Estimates for ideal, clean interfaces

Formula; Method; Work of separation [J/m²]
P6/mmm SrAg5(0001) on top of P63/mmc Ti3Al(0001); estimated r2SCAN+rVV10; 2.82
Cmc21 SrBi2Ta2O9(110) on Fdd2 PdF4(110); estimated r2SCAN+rVV10; 1.89